# Approximate values from a learned model for known or invented materials (not simulated directly)

With ML-DFT (r2SCAN), we obtain for the (110) surface plane of ordered CsBaAs<sub>0.875</sub>P<sub>0.125</sub> (space group Cm) (from the bulk band edges) an ionization potential of 2.1 eV.
Calculations on the (10-14) surface plane of Sr<sub>3</sub>Mo<sub>2</sub>O<sub>9</sub> (space group R-3c) (from the bulk band edges) with ML-hybrid DFT (HSE06) yield an ionization potential of 7.6 eV.
With ML-hybrid DFT (HSE06), we obtain for the (116) surface plane of ordered Hg<sub>0.5</sub>Zn<sub>0.5</sub>Se (space group I-42d) (from the bulk band edges) an ionization potential of 6.0 eV.
With ML-hybrid DFT (HSE06), we obtain for the (10-11) surface plane of YHo<sub>7</sub>Zr<sub>6</sub>O<sub>24</sub> (space group R-3) (from the bulk band edges) (remark: 4f levels left out) an ionization potential of 7.4 eV.